Estimates, from a fitted model

For each compound: ML-estimated Debye θ [kelvin]; ML-estimated mean atomic volume [Å^3]; ML-estimated nanoindentation hardness [GPa]; ML-estimated formation enthalpy [eV/atom]
Ir2Sn4O (Fd-3m, no. 227) | 231 19.39 6.6 -0.59
V0.44Nb0.56 | 297 16.30 2.22 -0.03
Al3In8Sb6As5 | 238 29.5 3.34 -0.26
BaSi12Pt4 (Im-3, no. 204) | 332 16.78 9.5 -0.45
Cd3Ge2S6 | 226 22.4 2.17 -0.62
TiPdBi | 206 20.0 3.19 -0.42
YAuIn4 | 201 23.3 2.31 -0.46
Ni4Sb5.6Sn6.4 | 255 22.3 4.24 -0.23